o-MAX AlMo$_2$TiC$_2$
functional: ML-DFT-r2SCAN
formation energy: -0.50 eV/atom

In$_{32}$Cd$_7$MgSb$_{16}$ (P$\bar{1}$)
functional: ML-r²SCAN+rVV10
formation energy: -0.05 eV/atom

Cu7Sn (I4/mmm)
functional: ML-DFT-r2SCAN
formation energy: 0.04 eV/atom

Ni$_3$Cu (I4/mmm)
functional: ML-DFT-r2SCAN
formation energy: 0.06 eV/atom